Rough figures, taken from calculations and perturbed at random

At the approximate DFT-HSE06 level, a substitutional zirconium impurity at the aluminum site complexed with a substitutional calcium impurity at the aluminum site (Zr_Al–Ca_Al) in wurtzite AlN shows a binding energy (positive if they attract) (Ca_Al(+1) + Zr_Al(+1) → Ca_Al–Zr_Al(+2)) of 0.15 eV.

At the approximate DFT-HSE06 level, a substitutional zirconium impurity at the hafnium site complexed with a substitutional carbon impurity at the oxygen site (Zr_Hf–C_O) in o-HfO2 [#29] shows a binding energy (positive if they attract) (C_O(+3) + Zr_Hf(0) → C_O–Zr_Hf(+3)) of -0.16 eV.

According to approximate DFT-HSE06, Mg on Si's site next to P on C's site in 4H-SiC [P63mc] has a binding energy (positive if they attract) (Mg_Si(-2) + P_C(+1) → Mg_Si–P_C(-1)) of 0.67 eV.

According to approximate DFT-HSE06, a substitutional niobium impurity at the zirconium site complexed with a substitutional fluorine impurity at the oxygen site (Nb_Zr–F_O) in monoclinic ZrO2 [#14] has a binding energy (positive if they attract) (F_O(+1) + Nb_Zr(-1) → F_O–Nb_Zr(0)) of 0.71 eV.

At the approximate DFT-HSE06 level, a substitutional nitrogen impurity at the oxygen site complexed with a substitutional fluorine impurity at the oxygen site (N_O–F_O) in zircon (ZrSiO4) shows a binding energy (positive if they attract) (between neutral defects) of 4.04 eV.

At the approximate DFT-HSE06 level, a substitutional titanium impurity at the hafnium site complexed with a substitutional aluminum impurity at the zirconium site (Ti_Hf–Al_Zr) in ordered Hf0.5Zr0.5O2 [#7] (an ordered alloy) shows a binding energy (positive if they attract) (Al_Zr(0) + Ti_Hf(0) → Al_Zr–Ti_Hf(0)) of 0.05 eV.

At the approximate DFT-HSE06 level, C on N's site next to Si on Ga's site in wurtzite GaN [P63mc] shows a binding energy (positive if they attract) (C_N(0) + Si_Ga(+1) → C_N–Si_Ga(+1)) of -0.31 eV.

At the approximate DFT-HSE06 level, O on C's site next to O on C's site in C [Fd-3m] shows a binding energy (positive if they attract) (between neutral defects) of 4.47 eV.